Machine-learning estimates, not calculations

[ML-estimated r²SCAN+rVV10] hexagonal LaZn5(11-21) on orthorhombic Cu3Sn(001): ideal work of separation (W_sep) = 2 J/m^2
[ML-estimated r²SCAN+rVV10] P63/mmc Ta3AlC2(0001) on Fm-3m NaI(110) (remark: this method failed a lab check: work of separation): ideal work of separation (W_sep) = 1 J/m^2
[ML-estimated r²SCAN+rVV10] tetragonal FeNi(001) on cubic LaZn(100): ideal work of separation (W_sep) = 3.3 J/m^2
[ML-estimated r²SCAN+rVV10] cubic PrH2(110) on cubic YPt3(110): ideal work of separation (W_sep) = 3.5 J/m^2
[ML-estimated r²SCAN+rVV10] orthorhombic PdGe(101) on tetragonal Cu2CdSiTe4(001) (remark: this method failed a lab check: work of separation): ideal work of separation (W_sep) = 1 J/m^2
[ML-estimated r²SCAN+rVV10] Pm-3m MgAu(100) on Fd-3m YPt2(110): ideal work of separation (W_sep) = 3 J/m^2
[ML-estimated r²SCAN+rVV10] cubic LiF(100) on tetragonal PdS(001): ideal work of separation (W_sep) = 0.3 J/m^2
[ML-estimated r²SCAN+rVV10] rhombohedral Bi4Se3(0001) on tetragonal Zr5Te4(100): ideal work of separation (W_sep) = 0.5 J/m^2